Please note that all values here are machine-learned estimates of the indicated method's results, not actual calculations or measurements. Some random noise has been added.

Based on ML-predicted r2SCAN, the segregation energy (minimum dopant energy over interface sites minus its energy within the semiconductor) for the Zn-on-Si substitution at the plane of contact between Sb and Si(111) (remark: an idealized interface) is estimated at -1.29 eV.
If you need the segregation energy (best interface site versus semiconductor bulk, negative values favour pile-up) for P on a host lattice site sitting between the Pt film and the Ge(110) surface (remark: an idealized interface), ML-predicted r2SCAN gives -1.16 eV.
Using ML-predicted r2SCAN, we find that the dopant segregation energy (best interface site relative to the semiconductor interior, negative if the interface is preferred) for a substitutional Si atom at the interface of Ge(110) with an overlayer of Nb3Ge (remark: an idealized interface) is about -0.3 eV.
The segregation energy per atom (most stable interface position minus a position inside the semiconductor) for an interface between amorphous B0.9Hf0.1O1.55 and Si(001) containing an extra Mn atom between lattice sites (remark: an idealized interface; a learned potential made the glass), according to ML-predicted r2SCAN, is -0.1 eV.
In the case of the Nb_i defect located at the Ge(001)/VSi2 (CrSi2 type) boundary (remark: an idealized interface), the segregation energy (energy change on moving the dopant from inside the semiconductor to its most stable interface site) from ML-predicted r2SCAN is -3.5 eV.
